chalcopyrite CaGeN<sub>2</sub> (001)/hexagonal ScAl<sub>3</sub>C<sub>3</sub> (0001) heterointerface by ML-r2SCAN+rVV10 with HSE06 band edges -> valence-band edge of CaGeN<sub>2</sub> above that of ScAl<sub>3</sub>C<sub>3</sub> -1.7 eV
rhombohedral Bi<sub>2</sub>Te<sub>2</sub>Se (0001)/rhombohedral KBrO<sub>3</sub> (11-20) heterointerface by ML-r2SCAN+rVV10 with HSE06 band edges -> valence-band edge of Bi<sub>2</sub>Te<sub>2</sub>Se above that of KBrO<sub>3</sub> 2.0 eV